Estimates for ideal, clean interfaces

a film of Pm-3m ScPt(111) on I4/mmm Pa(110) was studied in surrogate r2SCAN+rVV10, where its W_sep equals 3.65 J m-2.
Within surrogate r2SCAN+rVV10, a film of Pm-3m YZn(100) on Pm-3m LuPd(111) is found to have a W_sep of 2.71 J m-2.
Fm-3m Al(110) on F-43m InSb(110) was studied in surrogate r2SCAN+rVV10 (remark: this method failed a lab check: work of separation), where its W_sep equals 0.88 J m-2.
a film of Pm-3m HfIr3(100) on Pmc21 InGaN2(010) [wurtzite (10-10)] was studied in surrogate r2SCAN+rVV10 (remark: this method failed a lab check: work of separation), where its W_sep equals 3.11 J m-2.